Task: estimate the ML-r2SCAN result for CuZrHfGe4 in Cmcm, No. 63.
Answer: intraband plasma frequency 3.71 eV

Task: estimate the ML-r2SCAN result for ZnCu3La4 in R-3m, No. 166.
Answer: intraband plasma frequency 4.19 eV